Surrogate-model predictions

Compound  Functional  Remark  W$_{sep}$ [J/m^2]
Zn(0001) grown on Ir$_3$Si(110)  ML-predicted r²SCAN+rVV10  -  3.94
Pm-3m SmRh(100) on P4/nmm PrSF(001)  ML-predicted r²SCAN+rVV10  this method failed a lab check: work of separation  1.95